Approximate values from a learned model for possibly hypothetical materials (not calculations):

formula  method  remark  result
Fm-3m HgF2(111) on Pmc21 AlGaN2(010) [wurtzite (10-10)]  ML-r²SCAN+rVV10 with HSE06 band edges  -  valence band offset E_v(HgF2) − E_v(AlGaN2) -1.2 eV
amorphous Si45Sr30Al16B9 oxide  ML-DFT-r2SCAN  a learned potential made the glass  static k value 7.4